Output of a DFT surrogate for possibly hypothetical materials (not first-principles results)

compound  symmetry  functional  absolute infrared intensity of the most intense band [km/mol]
Ag2Cu3V3O12 (silver copper vanadium oxide)  C2/c, no. 15  ML-r²SCAN+U and HSE06  4474